Formula; Symmetry; Case; Method; Remark; Result
B3 BeTe(110) contacted by cubic CoSi(110); -; -; ML-r²SCAN+rVV10 with HSE06 band edges; this method failed a lab check; φBn 1.45 eV
Nb2CS2/monolayer MoSe2 contact; -; -; ML-r²SCAN+rVV10 with HSE06 band edges; this method failed a lab check; φBn 1.64 eV
orthorhombic Ho4Re2Si6Ni3; Cmcm; -; ML-r²SCAN; without LO-TO splitting; ω_max(Γ) 427 1/cm
orthorhombic VTc2Mo2N4 (001) surface; Pmmm; -; ML-r²SCAN; -; E_vac − EF 4.20 eV
monoclinic CsCrP2Se6S (30-1) surface; C2; -; ML-r²SCAN+rVV10; -; ionization potential (IP) 5.20 eV
WGe2 on AlN(10-10); -; -; ML-r²SCAN with HSE06 band edges; this method failed a lab check; φBn 2.38 eV
Ti; P63/mmc; dilute Co solute; ML-r²SCAN; -; solution energy relative to the elemental solute 0.61 eV
amorphous Si0.4P0.37Al0.23O2.07; -; -; ML-r²SCAN; a learned potential made the glass; static dielectric constant ε0 4.28